# ML estimates for known or invented materials

ML-DFT-r2SCAN gives Fe2V3Zn (R-3m) a lightness (L*) of 80.5.

ML-DFT-r2SCAN gives tetragonal Mg5Ti3Ga3Ru3 (P4/mmm, #123) a lightness (L*) of 79.1.

ML-r2SCAN+rVV10 predicts that rhombohedral ZrLaIr (R-3m, #166) has a lightness (L*) of 73.1.

ML-DFT-r2SCAN gives cubic Y8Sc2Mn7Al4Co7 (Fm-3m, #225) a lightness (L*) of 76.9.

ML-DFT-r2SCAN predicts that rhombohedral Sn4ZnC2S (R3m, #160) has a lightness (L*) of 70.9.

ML-DFT-r2SCAN gives V3AuC2 (R-3m) a lightness (L*) of 80.5.

ML-DFT-r2SCAN gives rhombohedral Sc2Al2Zn15 (R-3m, #166) a lightness (L*) of 83.2.

ML-DFT-r2SCAN predicts that orthorhombic AlScRh (Cmcm, #63) has a lightness (L*) of 73.7.

ML-DFT-r2SCAN gives tetragonal Y2ZrPd (P4/mmm, #123) a lightness (L*) of 80.3.

ML-DFT-r2SCAN predicts that monoclinic AgGa3As12 (C2/c, #15) has a lightness (L*) of 71.6.

ML-DFT-r2SCAN predicts that cubic Sr2RuIrO6 (Fm-3m, #225) has a lightness (L*) of 55.4.

ML-DFT-r2SCAN gives monoclinic Sr2In3Ga15Pd3 (C2/m, #12) a lightness (L*) of 88.3.

ML-DFT-r2SCAN gives rhombohedral SrZnNb2Au4 (R-3m, #166) a lightness (L*) of 78.5.

ML-DFT-r2SCAN gives Ca3In4Ni2 (P6/mmm) a lightness (L*) of 81.0.

ML-DFT-r2SCAN predicts that monoclinic Ca2Mg2Al9Ga (Cm, #8) has a lightness (L*) of 87.3.

ML-DFT-r2SCAN predicts that tetragonal Hf2Zn3Cr6B6C (P4/mbm, #127) has a lightness (L*) of 78.4.

ML-DFT-r2SCAN gives YPt5P3 (Cmcm) a lightness (L*) of 74.6.

ML-DFT-r2SCAN predicts that tetragonal Y2MgSn9 (P4/mmm, #123) has a lightness (L*) of 90.9.

ML-DFT-r2SCAN predicts that hexagonal ThIrPd (P-62m, #189) has a lightness (L*) of 76.1.

ML-DFT-r2SCAN predicts that Cu5ZnGa2 (P4/mmm) has a lightness (L*) of 73.7.

ML-DFT-r2SCAN predicts that tetragonal ThZr12Po2S24 (P4/mmm, #123) has a lightness (L*) of 61.9.

ML-r2SCAN+rVV10 gives orthorhombic BaYAl6IrPd4 (Pbcm, #57) a lightness (L*) of 78.1.

ML-DFT-r2SCAN gives tetragonal La2MgSn8 (P4/mmm, #123) a lightness (L*) of 87.4.

ML-DFT-r2SCAN predicts that tetragonal Pd2FeGa (P4/mmm, #123) has a lightness (L*) of 80.5.

ML-DFT-r2SCAN gives CaGdPt (Pnma) a lightness (L*) of 77.5.

ML-DFT-r2SCAN predicts that hexagonal Ca3Al2Co3Au3 (P6mm, #183) has a lightness (L*) of 79.0.

ML-DFT-r2SCAN gives tetragonal Mg2Cu2Ga (I41/acd, #142) a lightness (L*) of 88.1.

ML-r2SCAN+rVV10 gives trigonal La3TeTi2 (P-3m1, #164) a lightness (L*) of 79.4.

ML-DFT-r2SCAN gives Zr3Ge2Al (P-3m1) a lightness (L*) of 74.9.

ML-DFT-r2SCAN gives tetragonal SrHf4MgPd3 (I422, #97) a lightness (L*) of 76.9.

ML-DFT-r2SCAN gives NaY7Ag2Si6As4 (R3m) a lightness (L*) of 71.5.

ML-DFT-r2SCAN predicts that monoclinic Sr2La6Mg21Ga18Cu9 (Cm, #8) has a lightness (L*) of 82.8.